Q: What does ML-r2SCAN+rVV10 give for a dilute Ti solute in Sb in R-3m?
A: The E_sol relative to the pure solute element is 0.70 eV.

Q: What does ML-r2SCAN and r2SCAN+rVV10 give for BaCu2SnO2S2 in No. 5?
A: The static εr is 11.3.